ML-r2SCAN gives a stack with a mixed oxide of promethium (75%) and scandium (25%) between amorphous SiO2 and amorphous HfO2 (remark: a learned potential made the glass; this method failed a lab check; the HfO2 is largely crystalline) a gate threshold voltage shift of -0.469 V.

ML-r2SCAN predicts that SiO2/HfO2 (amorphous, dipole layer: Te oxide) (remark: a learned potential made the glass; this method failed a lab check; the HfO2 is largely crystalline) has a gate threshold voltage shift of -0.913 V.

ML-r2SCAN gives a stack with a mixed oxide of aluminum (50%) and uranium (50%) between amorphous SiO2 and amorphous HfO2 (remark: a learned potential made the glass; this method failed a lab check; the HfO2 is largely crystalline) a gate threshold voltage shift of -0.010 V.

ML-r2SCAN predicts that a stack with a mixed oxide of technetium (75%) and barium (25%) between amorphous SiO2 and amorphous HfO2 (remark: a learned potential made the glass; this method failed a lab check; the HfO2 is largely crystalline) has a gate threshold voltage shift of -0.649 V.

ML-r2SCAN gives a stack with a mixed oxide of aluminum (75%) and germanium (25%) between amorphous SiO2 and amorphous HfO2 (remark: a learned potential made the glass; this method failed a lab check; the HfO2 is largely crystalline) a gate threshold voltage shift of 0.176 V.

ML-r2SCAN gives a stack with a mixed oxide of cesium (50%) and vanadium (50%) between amorphous SiO2 and amorphous HfO2 (remark: a learned potential made the glass; this method failed a lab check; the HfO2 is largely crystalline) a gate threshold voltage shift of -1.273 V.

ML-r2SCAN predicts that a-SiO2/a-HfO2 (oxide layer: 50% Ag + 50% Yb, 10.9×10¹⁴ cations/cm²) (remark: a learned potential made the glass; this method failed a lab check; the HfO2 is largely crystalline) has a gate threshold voltage shift of -0.792 V.

ML-r2SCAN gives a stack with a mixed oxide of calcium (50%) and mercury (50%) between amorphous SiO2 and amorphous HfO2 (remark: a learned potential made the glass; this method failed a lab check; the HfO2 is largely crystalline) a gate threshold voltage shift of -0.910 V.

ML-r2SCAN gives amorphous SiO2/HfO2 with an oxide layer of 50% Gd and 50% In, at 10.9×10¹⁴ cations/cm² (remark: a learned potential made the glass; this method failed a lab check; the HfO2 is largely crystalline) a gate threshold voltage shift of -0.289 V.

ML-r2SCAN gives a-SiO2/a-HfO2 (oxide layer: 50% Ag + 50% P, 3.6×10¹⁴ cations/cm²) (remark: a learned potential made the glass; this method failed a lab check; the HfO2 is largely crystalline) a gate threshold voltage shift of -0.855 V.

ML-r2SCAN gives amorphous SiO2/HfO2 with an oxide layer of Ge, at 3.6×10¹⁴ cations/cm² (remark: a learned potential made the glass; this method failed a lab check; the HfO2 is largely crystalline) a gate threshold voltage shift of -0.060 V.

ML-r2SCAN predicts that a stack with a mixed oxide of scandium (50%) and titanium (50%) between amorphous SiO2 and amorphous HfO2 (remark: a learned potential made the glass; this method failed a lab check; the HfO2 is largely crystalline) has a gate threshold voltage shift of -0.070 V.

ML-r2SCAN gives amorphous SiO2/HfO2 with an oxide layer of 75% Pb and 25% Ca (remark: a learned potential made the glass; this method failed a lab check; the HfO2 is largely crystalline) a gate threshold voltage shift of -0.913 V.

ML-r2SCAN gives a stack with a mixed oxide of aluminum (50%) and titanium (50%) between amorphous SiO2 and amorphous HfO2 (remark: a learned potential made the glass; this method failed a lab check; the HfO2 is largely crystalline) a gate threshold voltage shift of 0.081 V.

ML-r2SCAN gives amorphous SiO2/HfO2 with an oxide layer of 50% Ce and 50% W, at 10.9×10¹⁴ cations/cm² (remark: a learned potential made the glass; this method failed a lab check; the HfO2 is largely crystalline) a gate threshold voltage shift of -0.474 V.

ML-r2SCAN predicts that a stack with a mixed oxide of magnesium (50%) and praseodymium (50%) between amorphous SiO2 and amorphous HfO2 (remark: a learned potential made the glass; this method failed a lab check; the HfO2 is largely crystalline) has a gate threshold voltage shift of -0.495 V.

ML-r2SCAN gives a stack with a mixed oxide of indium (75%) and phosphorus (25%) between amorphous SiO2 and amorphous HfO2 (remark: a learned potential made the glass; this method failed a lab check; the HfO2 is largely crystalline) a gate threshold voltage shift of -0.190 V.

ML-r2SCAN predicts that a stack with a mixed oxide of aluminum (50%) and barium (50%) between amorphous SiO2 and amorphous HfO2 (remark: a learned potential made the glass; this method failed a lab check; the HfO2 is largely crystalline) has a gate threshold voltage shift of -0.737 V.

ML-r2SCAN predicts that an amorphous SiO2/HfO2 gate stack with 10.9×10¹⁴ cations/cm² in its HoO_x dipole layer (remark: a learned potential made the glass; this method failed a lab check; the HfO2 is largely crystalline) has a gate threshold voltage shift of -0.340 V.

ML-r2SCAN predicts that SiO2/HfO2 (amorphous, dipole layer: Th oxide) (remark: a learned potential made the glass; this method failed a lab check; the HfO2 is largely crystalline) has a gate threshold voltage shift of -0.413 V.

ML-r2SCAN gives a stack with a mixed oxide of holmium (75%) and tungsten (25%) between amorphous SiO2 and amorphous HfO2 (remark: a learned potential made the glass; this method failed a lab check; the HfO2 is largely crystalline) a gate threshold voltage shift of -0.231 V.

ML-r2SCAN predicts that a stack with a mixed oxide of boron (50%) and thallium (50%) between amorphous SiO2 and amorphous HfO2 (remark: a learned potential made the glass; this method failed a lab check; the HfO2 is largely crystalline) has a gate threshold voltage shift of -0.925 V.

ML-r2SCAN predicts that a stack with a mixed oxide of molybdenum (75%) and indium (25%) between amorphous SiO2 and amorphous HfO2 (remark: a learned potential made the glass; this method failed a lab check; the HfO2 is largely crystalline) has a gate threshold voltage shift of -0.233 V.

ML-r2SCAN gives a stack with a mixed oxide of silver (75%) and magnesium (25%) between amorphous SiO2 and amorphous HfO2 (remark: a learned potential made the glass; this method failed a lab check; the HfO2 is largely crystalline) a gate threshold voltage shift of -0.859 V.